Surrogate-model predictions

zincblende CdTe in F-43m, vanadium hopping between interstitial positions, q = +4; estimated hybrid DFT (HSE06); migration barrier 1.25 eV